Estimated by a model fitted to DFT

Within surrogate HSE06, a nearest-neighbor pair of an extra, interstitial Na atom and a Li interstitial in wurtzite GaN is found to have a charge-neutral pair binding energy of -0.29 eV. Within surrogate r2SCAN, the 0 state of mobile interstitial Be in cubic BN is found to have a migration barrier of 1.31 eV.